Machine-learning estimates for materials that may not exist (not first-principles results)

ML-HSE06+SOC run on Zn0.6875Cd0.3125Se0.8125Te0.1875/AlAs0.4375Sb0.5625 on InP(001) (remark: this method failed a lab check) finished: CBM of the second layer relative to the first layer = 0.62 eV
ML-r2SCAN+rVV10 run on ZnWO4 (010) (wolframite type)–Ag (111) interface (remark: this method failed a lab check) finished: interface separation energy = 0.65 J m-2
ML-r2SCAN+rVV10 run on C-terminated Ti3AlC (111) (antiperovskite type)–Ag (111) interface (remark: this method failed a lab check) finished: interface separation energy = 2.44 J m-2
ML-HSE06+SOC run on In0.25Ga0.75As0.6875Sb0.3125/In0.1875Al0.8125As0.875P0.125 interface, coherently strained to (110)-oriented ZnS0.25Te0.75 (remark: this method failed a lab check) finished: VBM of the first layer relative to the second layer = 0.71 eV
ML-DFT-r2SCAN run on largely disordered AgZr/amorphous ZrO2 interface, with 2 O/nm² at the interface (remark: a learned potential made the glass) finished: rigid work of separation = 3.92 J m-2
ML-HSE06+SOC run on In0.375Al0.625As0.375Sb0.625/In0.5Al0.5As0.625Sb0.375 interface, coherently strained to (001)-oriented GaSb (remark: this method failed a lab check) finished: CBM of the second layer relative to the first layer = -0.34 eV
ML-r2SCAN+D3 run on amorphous germanium-tellurium (47 at.% Ge and 53 at.% Te) (remark: a learned potential made the glass) finished: formation energy = 0.05 eV/atom
ML-DFT-r2SCAN run on Mg3MnTi12 (space group P-6m2) finished: modulus of elasticity in shear = 44.1 GPa
ML-DFT-r2SCAN run on Cs3SbO8 (space group I-42m), 300 K finished: κ_L (isotopically pure) = 0.65 W/mK
ML-DFT-r2SCAN run on amorphous Sb91Ta9 oxynitride with 40% N (remark: a learned potential made the glass) finished: formation energy = -1.17 eV/atom
ML-HSE06+SOC run on Al0.5625Ga0.4375As0.6875Sb0.3125/Al0.625Ga0.375As0.375Sb0.625 interface, coherently strained to (001)-oriented InP (remark: this method failed a lab check) finished: VBM of the first layer relative to the second layer = -0.20 eV
ML-DFT-r2SCAN run on NiTa2Y2Ba3O12 (space group Cmc2_1), neutral V_{Ta} center, μ_Ta at the Ta-rich limit finished: defect formation energy = 15.10 eV
ML-r2SCAN+U+rVV10 run on Al6Co2BeO12 (space group R-3m) finished: average electron effective mass = 13.5 m0
ML-DFT-r2SCAN run on a-SiO2/a-HfO2 interface with Gd–In oxide interlayer (cation ratio 75:25) (remark: a learned potential made the glass; this method failed a lab check; the HfO2 is largely crystalline) finished: gate threshold voltage shift = -0.368 V
ML-r2SCAN+rVV10 run on SrO (100) on YCuS2 (100) (remark: this method failed a lab check) finished: work of separation per unit area = 0.66 J m-2
ML-r2SCAN+rVV10 run on HgCoY2 (space group Fm-3m), (111) surface finished: work function = 3.25 eV
ML-DFT-r2SCAN run on ordered Mg0.2Zn0.4Cd0.4Te (space group I-4m2) finished: optical dielectric constant calculated with r2SCAN = 7.01
ML-r2SCAN+rVV10 run on amorphous K61.4Ba3.9O34.6 (remark: a learned potential made the glass) finished: Young's modulus E = 22.5 GPa
ML-r2SCAN+rVV10 run on NaI (100) on trigonal Pr2O3 (0001) (remark: this method failed a lab check) finished: work of separation per unit area = 0.42 J m-2
ML-r2SCAN+rVV10 run on stack of two VOBr2 monolayers (remark: this method failed a lab check) finished: separation energy per unit area = 0.235 J m-2
ML-DD-RSH-CAM run on ordered Ge0.4375Si0.5625 (space group Pm), Ga_{Ge} center (remark: further charges may be stable) finished: ε(0/-1) − E_v = 0.00 eV
ML-DFT-r2SCAN run on Be2GeO4 (space group P1) finished: modulus of elasticity in shear = 92 GPa
ML-DFT-r2SCAN run on GaNi2Co2 (space group R-3m) finished: modulus of elasticity in shear = 76 GPa
ML-HSE06+SOC run on Ge0.1875Si0.8125/Ge0.96875Si0.03125 interface, coherently strained to (001)-oriented Si (remark: this method failed a lab check) finished: CBM of the second layer relative to the first layer = 0.32 eV
ML-DFT-r2SCAN run on Dy3FeGaS7 (space group P63), (11-21) surface, from the bulk band edges (remark: 4f levels left out) finished: IP = 5.09 eV
ML-DFT-HSE06 run on HfZn2F7 (space group C2/c) finished: high-frequency dielectric constant ε_∞ = 2.53
ML-DFT-HSE06 run on VGaO4 (space group Cmcm), vanadium antisite on the Ga site (remark: further charges may be stable) finished: ε(0/-1) − E_v = 3.93 eV
ML-r2SCAN with HSE06's shift run on amorphous arsenic-tellurium-selenium (27 at.% As, 19 at.% Te and 54 at.% Se) (remark: a learned potential made the glass; this method failed a lab check) finished: estimated optical band gap E_g from the Tauc plot = 1.16 eV
ML-PBE0 run on SnAcF7 (space group P2_1/m) finished: estimated energy gap = 8.15 eV
ML-BEEF-vdW, on RPBE's structures run on Cr2ThSiC (space group Cmcm), (100) surface finished: energy of adsorption E_ad of nitrogen at the BEEF-vdW level = -1.98 eV
ML-DFT-r2SCAN run on FrUO11N3 (space group R-3c), neutral V_{U} center, μ_U at the U-rich limit finished: defect formation energy = 15.32 eV
ML-DFT-HSE06 run on Bi2O5S (space group C2/m), (001) surface, from the bulk band edges finished: IP = 7.05 eV